ML-r2SCAN gives MgGeS2 (space group No. 6) (T = 300 K) a κL of 5.0 W m⁻¹ K⁻¹. ML-r2SCAN+U predicts that CaNiZr3O8 (space group R-3m) (at 300 K) has a κL of 4.5 W m⁻¹ K⁻¹. ML-r2SCAN+rVV10 predicts that ordered Hg0.4Cd0.4Zn0.2Te (space group No. 8) (T = 300 K) has a κL of 0.72 W m⁻¹ K⁻¹. ML-r2SCAN predicts that YCuSe2 (space group No. 12) (T = 300 K) has a κL of 2.45 W m⁻¹ K⁻¹. ML-r2SCAN gives ScCuSn10Te2S10 (space group No. 12) (T = 300 K) a κL of 0.88 W m⁻¹ K⁻¹. ML-r2SCAN gives BaTb2PtO5 (space group No. 127) (T = 300 K) a κL of 3.32 W m⁻¹ K⁻¹. ML-r2SCAN predicts that Na3Cu2O4 (space group No. 63) (T = 300 K) has a κL of 4.8 W m⁻¹ K⁻¹. ML-r2SCAN gives ordered Ba0.5Ca0.5ZnTeO (space group No. 186) (T = 300 K) a κL of 3.01 W m⁻¹ K⁻¹. ML-r2SCAN gives CsB3O5 (space group C2/c) (at 300 K) a κL of 2.78 W m⁻¹ K⁻¹. ML-r2SCAN predicts that Dy2O2(CN2) (space group No. 164) (T = 300 K) has a κL of 9.2 W m⁻¹ K⁻¹. ML-r2SCAN predicts that Sr3CoN3 (space group Cmcm) (at 300 K) has a κL of 4.4 W m⁻¹ K⁻¹. ML-r2SCAN+rVV10 gives In3AlSb4 (space group P-43m) (at 300 K) a κL of 12.7 W m⁻¹ K⁻¹. ML-r2SCAN+U predicts that GeAg2F6 (space group No. 136) (T = 300 K) has a κL of 0.92 W m⁻¹ K⁻¹. ML-r2SCAN gives SrB2S4 (space group No. 2) (T = 300 K) a κL of 2.42 W m⁻¹ K⁻¹. ML-r2SCAN predicts that CoPr2(CN2)2F3 (space group No. 15) (T = 300 K) has a κL of 2.56 W m⁻¹ K⁻¹. ML-r2SCAN gives Ca2La3NpAs2N4 (space group No. 35) (T = 300 K) a κL of 2.89 W m⁻¹ K⁻¹. ML-r2SCAN+U gives Ba2ZnCoO4 (space group Pmma) (at 300 K) a κL of 2.75 W m⁻¹ K⁻¹. ML-r2SCAN+U gives calcium tetraborate (space group No. 2) (T = 300 K) a κL of 7.8 W m⁻¹ K⁻¹. ML-r2SCAN gives Sr4PtTi2O10 (space group No. 64) (T = 300 K) a κL of 1.92 W m⁻¹ K⁻¹. ML-r2SCAN predicts that PrCrOS2 (space group C2/m) (at 300 K) has a κL of 8.2 W m⁻¹ K⁻¹. ML-r2SCAN predicts that Tb2Tl2GaCu3S6 (space group No. 12) (T = 300 K) has a κL of 0.60 W m⁻¹ K⁻¹. ML-r2SCAN+U+rVV10 gives Ruddlesden–Popper Sr3Fe2O5F2 (T = 300 K) a κL of 3.19 W m⁻¹ K⁻¹. ML-r2SCAN gives Tl2Sb2O(PO4)2 (space group P21/c) (at 300 K) a κL of 0.55 W m⁻¹ K⁻¹. ML-r2SCAN predicts that In3Ga3Te2MoO18 (space group P-1) (at 300 K) has a κL of 6.9 W m⁻¹ K⁻¹.